Surrogate-model predictions

We ran ML-estimated r²SCAN+rVV10 on the Nb3Ge(111) (Pm-3n)/Co2MnAl(111) (Fm-3m) interface and found that its work of separation W_sep is 4.85 J/m².
We ran ML-estimated r²SCAN+rVV10 on the interface between Nb(110) and B-terminated aluminium diboride-structured ZrB2(0001) (remark: this method has passed no lab check, and failed one on pairs that react) and found that its work of separation W_sep is 6.99 J/m².
We ran ML-estimated r²SCAN+rVV10 on the NbRh3(100) (Pm-3m)/Bi2OS2(001) (P4/nmm) interface (remark: this method failed a lab check: work of separation) and found that its work of separation W_sep is 2.53 J/m².
When the TlInSe2(211) (I4/mcm)/SrF2(110) (Fm-3m) interface is calculated with ML-estimated r²SCAN+rVV10, the work of separation W_sep is 0.41 J/m².